Estimated by a model fitted to DFT

| crystal | symmetry | case | theory | remark | (+4/+2) level's depth below the conduction band minimum [eV] |
|---|---|---|---|---|---|
| zincblende ZnS | F-43m, #216 | Sn–Zr defect pair (Sn_Zn–Zr_Zn) | ML-estimated HSE06 | shallow levels aren't counted | 2.4 |